These calculated values have been blurred a little, so none is exact

approximate HSE06 gives substitutional Sc on the Hf sublattice paired with substitutional Ti on the Hf sublattice in polar orthorhombic HfO2 (remark: some electrons of Sc_Hf–Ti_Hf(-6) may be the host's own; Sc_Hf–Ti_Hf(-6) may not be converged) a ε(-3/-6) above the valence band maximum of 5.97 eV.

approximate HSE06 gives the In vacancy immediately neighbouring the Be_In substitutional defect in zinc-blende InP (remark: Be_In–v_In(0) can rearrange into a lower defect; the host may rearrange around Be_In–v_In(0); Be_In–v_In can rearrange into a lower defect) a ε(0/-3) referenced to the valence band edge of 0.94 eV.

approximate HSE06 gives a complex of substitutional calcium on the aluminum sublattice and germanium in place of one aluminum atom in α-Al2O3 [R-3c] (remark: some electrons of Ca_Al–Ge_Al(-4) may be the host's own; some electrons of Ge_Al(-3) may be the host's own) a binding energy associated with Ca_Al(-1) + Ge_Al(-3) → Ca_Al–Ge_Al(-4) of -0.56 eV.

approximate HSE06 predicts that La atom at an interstitial site, q = +3 in SiGe (ordered zinc-blende) (remark: In r2SCAN, at the highest saddle, a mostly empty level lies below the host's valence edge, so the defect may not quite hold this charge there; At the highest saddle the closed shell isn't the lowest electronic state) has an energy barrier for diffusion (excluding formation) (in all three dimensions) of 1.37 eV.

approximate r2SCAN predicts that Ru migration by the interstitial mechanism in BeO [P63mc] (wurtzite, charge +1, unpaired electrons: 1) has a migration barrier (within the (0 0 1) plane) of 1.13 eV.

approximate HSE06 predicts that the N_i-N_i complex in 4H-SiC (remark: N_i can rearrange into a lower defect) has a binding energy (positive if they attract) (between neutral defects) of 2.15 eV.

approximate HSE06 predicts that the first-neighbour pair formed by a vacancy on the O sublattice and substitutional In on the Sn site in α-SnO has a binding energy (positive if they attract) (In_Sn(-1) + v_O(0) → In_Sn–v_O(-1)) of 0.07 eV.

approximate HSE06 predicts that interstitial F beside a F_i interstitial in α-quartz SiO2 (remark: F_i can rearrange into a lower defect) has a pair binding energy at total charge -2 of -0.43 eV.

approximate HSE06 gives F at an O site beside Al substituting for Si in hafnon, HfSiO4 (remark: Al_Si–F_O(-2) has rearranged away from the named sites; the host may rearrange around Al_Si–F_O(-2); the host may rearrange around F_O(-1)) a charge-conserving binding energy for Al_Si(-1) + F_O(-1) → Al_Si–F_O(-2) of -0.82 eV.

approximate HSE06 gives a nearest-neighbor pair of a Zn_Ga substitution and substitutional Mg on the Ga sublattice in zinc-blende GaP a -1/-2 ionization level above the VBM of 0.42 eV.

approximate HSE06 predicts that the 1NN complex of a vacancy left by a missing O atom with the Al_Mg substitutional defect in rock-salt MgO has an energy lowering upon pairing, Al_Mg(+1) + v_O(+1) → Al_Mg–v_O(+2) of -0.95 eV.

approximate HSE06 predicts that F at an interstitial site paired with the F-on-O substitution at nearest-neighbour distance in monoclinic ZrO2 [P21/c] (remark: F_O–F_i can rearrange into a lower defect; F_i can rearrange into a lower defect) has a complex binding energy for total charge 0 of 0.99 eV.

approximate HSE06 gives a complex of Be substituting for C and the As-on-C substitution at nearest-neighbour separation in diamond a neutral complex dissociation energy of 5.61 eV.

approximate r2SCAN gives In in interstitial configuration with charge +3 in GaN [P63mc] (wurtzite) (remark: In r2SCAN a form with the displaced host atom further from the guest, or the host further rearranged, lies up to 0.3 eV below the lowest compact form) a migration energy (within the (0 0 1) plane) of 0.96 eV.

approximate HSE06 predicts that the Na interstitial directly beside Au substituting for Si in diamond cubic Si [Fd-3m] has a binding energy of the pair in charge state -1 of 0.79 eV.

approximate HSE06 predicts that interstitial Zn atoms in the +2 charge state in GaAs [F-43m] (zinc-blende) has a migration barrier (in all three dimensions) of 0.51 eV.

approximate r2SCAN predicts that vacancy-assisted Al on Ni sites (with V_Ni) in NiSi2 [Fm-3m] (fluorite-type) (remark: In r2SCAN the search met a form with two or more host atoms on other elements' sites, 3.2 eV under the path's top) has a migration energy (in all three dimensions) of 3.38 eV.

approximate HSE06 predicts that O on the N site next to an O interstitial in β-Si3N4 has a charge transition level (-1/-3) below the conduction band minimum of 0.35 eV.

approximate r2SCAN predicts that Na_i with charge +1 in GaSb [F-43m] (zinc-blende) has a migration barrier (in all three dimensions) of 0.86 eV.

approximate HSE06 predicts that P at a Se site next to P at a Se site in bulk 2H-WSe2 (remark: P_Se–P_Se(0) has its parts in two layers) has a binding energy of the neutral pair of 0 eV.

approximate r2SCAN predicts that W(i) carrying total charge +6 in rutile SnO2 (remark: r2SCAN's barrier changed by -0.32 eV from the smaller supercell to the larger, so it may not be converged in the cell's size; In r2SCAN another form that isn't compact lies up to 0.2 eV below the one that the barrier counts from; The lowest form's or the saddle's largest moves, in the smaller cell and then in HSE06, add up to over 0.8 Å, so HSE06's value is less sure) has a migration barrier (within the (0 0 1) plane) of 1.5 eV.

approximate HSE06 gives a complex of an O vacancy and a vacancy on the Zr site in HfZrO4 [Pc] (an ordered alloy) (remark: v_Zr can rearrange into a lower defect) a binding energy (positive if they attract) (v_O(+2) + v_Zr(-4) → v_O–v_Zr(-2)) of 3.17 eV.

approximate HSE06 gives the W_In substitutional defect next to substitutional Zn on the In site in cubic In2O3 a binding energy, neutral complex from neutral partners of 3.35 eV.

approximate HSE06 predicts that the Ag interstitial in the +2 charge state in rhombohedral LiTaO3 (unpaired electrons: 1) has a migration barrier (within the (0 0 1) plane) of 1.42 eV.

approximate r2SCAN gives Li in interstitial configuration with charge +1 in GeO2 [P3121] (α-quartz) a migration energy (along [0 0 1]) of 0.31 eV.

approximate HSE06 gives Al on B's site next to a vacancy of B in hexagonal BN (remark: Al_B–v_B(-2) has rearranged away from the named sites; Al_B–v_B(-3) has rearranged away from the named sites; Al_B–v_B(-3) may not be converged) a E(-2/-3) − E_VBM of 5.27 eV.

approximate r2SCAN predicts that the N_O–V_O complex in the +1 charge state in TiO2 [P42/mnm] (rutile) (remark: The test that the top is a first-order saddle didn't settle) has a hopping barrier for long-range diffusion (in all three dimensions) of 1.49 eV.

approximate HSE06 gives Nb on the W site next to O on the S site in bulk 2H-WS2 an equilibrium binding energy at the conduction band's bottom of 0.37 eV.

approximate HSE06 gives C on O's site next to interstitial H in β-Ga2O3 a binding energy (attraction positive) for C_O(0) + H_i(+1) → C_O–H_i(+1) of 0.23 eV.

approximate HSE06 gives a nitrogen atom occupying an oxygen site next to tin on the indium site in InGaZnO4 [P2/m] (an ordered alloy) a binding energy (positive if they attract) (N_O(-1) + Sn_In(+1) → N_O–Sn_In(0)) of 0.58 eV.

approximate HSE06 gives a hafnium atom occupying an yttrium site paired with a vacancy on the oxygen site in bixbyite Y2O3 a transition level above valence band (+2/+1) of 4.04 eV.

approximate r2SCAN predicts that Zn_W with a neighbouring V_W in W (bcc) has a hopping barrier for long-range diffusion (in all three dimensions) of 2.47 eV.